Machine-learning estimates, not calculations

crystal  system  functional  migration barrier [eV]
rock-salt CTa  tantalum-vacancy-assisted migration of tantalum-site scandium  surrogate r2SCAN  4.78